Estimated by a model fitted to DFT

Calculations on a defect pair of a H interstitial defect and an As substitutional on Hf in o-hafnium(IV) oxide in Pca2_1, No. 29 with ML-estimated HSE yield a pair binding energy (positive = bound) for As_Hf^{-1} + H_i^{-1} ⇌ (As_Hf–H_i)^{-2} of 0.78 eV.
Calculations on Au on C's site next to a vacancy of Si in 4H-SiC in P63mc with estimated HSE yield a pair binding energy (positive = bound) for Au_C^{-1} + V_Si^{-1} ⇌ (Au_C–V_Si)^{-2} of 3.77 eV.
With ML-predicted HSE, we obtain for a defect pair of a Sn substitutional on Ga and a K substitutional on Ga in gallium mononitride a pair binding energy (positive = bound) for K_Ga^{+1} + Sn_Ga^{+1} ⇌ (K_Ga–Sn_Ga)^{+2} of -0.12 eV.
Calculations on a defect pair of a Cu interstitial defect and a Ca substitutional on Ti in rutile titanium(IV) oxide in P4_2/mnm, No. 136 with ML-estimated HSE yield a pair binding energy (positive = bound) for Ca_Ti^{-2} + Cu_i^{0} ⇌ (Ca_Ti–Cu_i)^{-2} of 0.19 eV.
Calculations on a defect pair of a Na interstitial defect and substitutional As in elemental silicon with ML-HSE yield a pair binding energy (positive = bound) for neutral defects of 0.09 eV.
With ML-HSE, we obtain for a defect pair of a Ti substitutional on Ga and a Fe substitutional on Ga in monoclinic gallium sesquioxide a pair binding energy (positive = bound) for Fe_Ga^{+1} + Ti_Ga^{+1} ⇌ (Fe_Ga–Ti_Ga)^{+2} of -0.23 eV.
With ML-HSE, we obtain for a defect pair of a Cu interstitial defect and substitutional P in cubic diamond (carbon) a pair binding energy (positive = bound) for P_C^{+1} + Cu_i^{0} ⇌ (P_C–Cu_i)^{+1} of 0.18 eV.
With ML-HSE, we obtain for a defect pair of a native Y interstitial and a Mn substitutional on Y in cubic yttrium sesquioxide in Ia-3, No. 206 a pair binding energy (positive = bound) for Mn_Y^{-1} + Y_i^{+1} ⇌ (Mn_Y–Y_i)^{0} of 1.96 eV.